crystal & symmetry & system & theory & remark & result \\
\hline
AtBi₂DyO₄ & P4/mmm, #123 & - & ML-DFT-r2SCAN & - & electron band mass 0.197 m_e \\
amorphous Si₁₄As₁₂Te₂₀S₅₄ (at.%) & - & - & ML-DFT-HSE06 & a learned potential made the glass & predicted electronic band gap ignoring tail states 2.23 eV \\
Ru2B3 on O-terminated diamond(001) & - & - & ML-r²SCAN with HSE06 band edges & this method failed a lab check & Schottky barrier to the conduction band 3.25 eV \\
I4̄2d CuInS₂(101)/Fm3̄m TiC(100) interface, coincidence cell 2 & - & - & ML-r²SCAN+rVV10 & this method failed a lab check & work of separation 0.93 J/m^2 \\
Ta6Zn3B3N7 & P-6 & - & ML-DFT-r2SCAN & - & predicted bandgap 0.00 eV \\
interface of GaAs₁₋ₓPₓ (x = 0.125) with AlAs (substrate: Al₀.₆₂₅Ga₀.₃₇₅P(001)) & - & - & ML-HSE06 + spin-orbit coupling & this method failed a lab check & Ec(AlAs) - Ec(GaAs₀.₈₇₅P₀.₁₂₅) -0.49 eV \\
CaBi2Se4 & R-3m & (0001) surface & ML-r²SCAN+rVV10 & - & ionisation energy 6.22 eV \\
amorphous Ba30Zr40S30 & - & - & ML-r²SCAN with HSE06's shift & a learned potential made the glass; this method failed a lab check & predicted E_Tauc 2.44 eV \\
Ce4TlInAg2Te10 & Cmc21 & - & ML-r²SCAN+rVV10 & - & electron band mass 7.9 m_e \\
magnesium gallium sulfide & I4̄, #82 & - & ML-DFT-r2SCAN & - & compression modulus 44.1 GPa \\
pyrochlore O₇Pt₂Y₂ & - & - & ML-r²SCAN, quasi-harmonic to first order & - & direction-averaged linear expansion coefficient αL(300 K) computed with the r2SCAN functional 6.2 ppm/°C \\
AcBaCs₃I₁₁K₃ & Pc, #7 & - & ML-r²SCAN+rVV10 & without LO-TO splitting & highest phonon wavenumber at q = 0 (without LO–TO splitting) 138 cm-1 \\
Hf₅N₁₀SrZn₅ (110) & P4, #75 & - & ML-DFT-r2SCAN & - & surface energy σ 1.09 J/m^2 \\
I41/amd YSi2(001) on C2/m Lu2Si2O7(010) & - & - & ML-r²SCAN+rVV10 with HSE06 band edges & this method failed a lab check & Schottky barrier to the conduction band 2.70 eV \\
MgN & P6̄2m, #189 & - & ML-DFT-r2SCAN & - & αV/3 at 300 K 10.1 ppm/°C \\
Bi₂Hf₂SbZr (112̄0) & R3m, #160 & - & ML-DFT-r2SCAN & - & surface energy σ 0.92 J/m^2 \\
VF4 & C2/m & - & ML-r²SCAN+rVV10 & - & shear modulus G 20.5 GPa \\
As₂InLa₂O₁₂Sc & P4₂/mcm, #132 & - & ML-r²SCAN+U & - & hole mass 3.07 m_e \\
amorphous Nb₅₂N₂H₄₆ (at.%, 1.900 g/cc) & - & - & ML-r²SCAN+rVV10 & a learned potential made the glass & E 134 GPa \\
bilayer NbTe₄Se & - & - & ML-r²SCAN+rVV10 & this method failed a lab check & work of separation 0.337 J/m^2 \\
amorphous MgO–Al₂O₃–Ta₂O₅ (70.1 mol% MgO, 24.7 mol% Al₂O₃, 5.2 mol% Ta₂O₅) & - & - & ML-DFT-r2SCAN & a learned potential made the glass & formation energy -2.97 eV atom⁻¹ \\
Fm3̄m Al(111)/Ibam Ba₂ZnSb₂(010) interface & - & - & ML-r²SCAN+rVV10 & this method failed a lab check & work of separation 0.76 J/m^2 \\
GeIr₂Na₂S₆ & C2/m, #12 & - & ML-DFT-r2SCAN & - & electron band mass 1.28 m_e \\
Mg4TiIn4SnPt & P3 & - & ML-DFT-r2SCAN & - & formation enthalpy -0.30 eV atom⁻¹ \\
B₂Ru₂Sr & Fddd, #70 & - & ML-DFT-r2SCAN & - & resistivity ρ at 300 K 56 μΩ-cm \\
film of R3m InGaZnO₄(112̄0) on Fm3̄m Mg₂Si(111) & - & - & ML-r²SCAN+rVV10 with HSE06 band edges & - & Ev(InGaZnO₄) - Ev(Mg₂Si) -2.93 eV \\
P6/mmm AlB2(0001) on I-42d AgAlTe2(103), fit 2 & - & - & ML-r²SCAN+rVV10 with HSE06 band edges & this method failed a lab check & Schottky barrier to the conduction band 1.21 eV \\
P6₃/mmc Os(0001)/P4/nmm LaOF(101) interface & - & - & ML-r²SCAN+rVV10 & this method failed a lab check & work of separation 1.12 J/m^2 \\
Ir₂Ru & I4/mmm, #139 & Ru–Ir exchange defect, charge: 0 & ML-DFT-r2SCAN & - & total energy change on exchanging the positions of two nearby atoms 0.13 eV \\
Pd3AuNi & P21/m & - & ML-DFT-r2SCAN & - & plasma energy ħω_p 4.59 eV \\
MgGaGeAs3 & Cc & - & ML-DFT-HSE06 & - & predicted bandgap 1.29 eV \\
film of P6₃mc AlN(101̄0) on Fd3̄m Si(110) & - & - & ML-r²SCAN+rVV10 with HSE06 band edges & - & Ev(AlN) - Ev(Si) -2.73 eV \\